Surrogate-model predictions

Nb$_{2}$GaC(0001) grown on TaB$_{2}$(0001)
functional: ML-estimated r2SCAN+rVV10
work of separation per unit area: 6.8 J/m^2

R-3m Y2C(10-14) on P63mc AlN(11-20)
functional: ML-estimated r2SCAN+rVV10
remark: this method failed a lab check: work of separation
work of separation per unit area: 3.07 J/m^2